Estimates for ideal, clean interfaces

[ML-predicted r²SCAN+rVV10] 413 MAX phase AlTi4N3(0001)/cubic Pd13Te3(111) junction: work of separation W_sep = 4.35 J/m²
[ML-predicted r²SCAN+rVV10] orthorhombic Ni2Ge(101)/hexagonal PbI2(0001) junction (remark: this method failed a lab check: work of separation): work of separation W_sep = 0.45 J/m²
[ML-predicted r²SCAN+rVV10] P6/mmm YSi2(10-10) on R-3m KPrTe2(0001) (remark: this method failed a lab check: work of separation): work of separation W_sep = 0.33 J/m²
[ML-predicted r²SCAN+rVV10] 1T-PtTe2(0001)/L12 VIr3(111) junction: work of separation W_sep = 1.97 J/m²
[ML-predicted r²SCAN+rVV10] Ru(0001) on MoB2(01−12) (rhombohedral MoB2 structure) (remark: this method has passed no lab check, and failed one on pairs that react): work of separation W_sep = 4.31 J/m²
[ML-predicted r²SCAN+rVV10] A15 Nb3Au(100)/orthorhombic Nb3B4(001) junction: work of separation W_sep = 4.6 J/m²
[ML-predicted r²SCAN+rVV10] Pb(001)/IrO2(110) (remark: this method has passed no lab check, and failed one on pairs that react): work of separation W_sep = 1.75 J/m²
[ML-predicted r²SCAN+rVV10] Fd-3m HfMo2(111) on P42/mnm Ti2N(210): work of separation W_sep = 4.59 J/m²
[ML-predicted r²SCAN+rVV10] rhombohedral Ba2PCl(0001)/trigonal La2O3(0001) junction: work of separation W_sep = 0.39 J/m²
[ML-predicted r²SCAN+rVV10] Ni(001)/LiYF4(101) (remark: this method failed a lab check: a work of adhesion's change between two substrates): work of separation W_sep = 0.62 J/m²
[ML-predicted r²SCAN+rVV10] cubic LaMg(110)/cubic YB6(110) junction: work of separation W_sep = 3.42 J/m²
[ML-predicted r²SCAN+rVV10] cubic PbS(110)/tetragonal SrS2(001) junction: work of separation W_sep = 0.68 J/m²
[ML-predicted r²SCAN+rVV10] cubic MgPd(100)/tetragonal Zr9S2(001) junction: work of separation W_sep = 3.92 J/m²
[ML-predicted r²SCAN+rVV10] rhombohedral ScBO3(10-14)/tetragonal BaTiO3(210) junction: work of separation W_sep = 1.12 J/m²
[ML-predicted r²SCAN+rVV10] B20 PdGa(110)/fcc Pd(111) junction: work of separation W_sep = 3.87 J/m²
[ML-predicted r²SCAN+rVV10] P4/mmm MnPt(110) on P-421m BaTe3(101) (remark: this method failed a lab check: work of separation): work of separation W_sep = 1.73 J/m²
[ML-predicted r²SCAN+rVV10] orthorhombic Pd3Te2(010)/cubic RbF(100) junction (remark: this method failed a lab check: work of separation): work of separation W_sep = 0.46 J/m²
[ML-predicted r²SCAN+rVV10] orthorhombic Ru5Si3(110)/cubic AlP(110) junction (remark: this method failed a lab check: work of separation): work of separation W_sep = 3.26 J/m²
[ML-predicted r²SCAN+rVV10] R-3m PdCoO2(0001) on Fm-3m La(100): work of separation W_sep = 5.39 J/m²
[ML-predicted r²SCAN+rVV10] pyrite-type CuS2(110)/orthorhombic Ag2SO4(011) junction (remark: this method failed a lab check: work of separation): work of separation W_sep = 0.93 J/m²
[ML-predicted r²SCAN+rVV10] Cr(110) on RuB2(210) (ruthenium diboride structure) (remark: this method has passed no lab check, and failed one on pairs that react): work of separation W_sep = 3.95 J/m²
[ML-predicted r²SCAN+rVV10] rhombohedral Ni3S2(21-31)/anti-ThCr2Si2-type Gd2BiO2(103) junction: work of separation W_sep = 1.45 J/m²
[ML-predicted r²SCAN+rVV10] CoAl(110)/VN(110) (remark: this method has passed no lab check, and failed one on pairs that react): work of separation W_sep = 3.58 J/m²
[ML-predicted r²SCAN+rVV10] Pm-3m NiAl(110) on Pn-3m SiC2N4(110) (remark: this method failed a lab check: work of separation): work of separation W_sep = 0.53 J/m²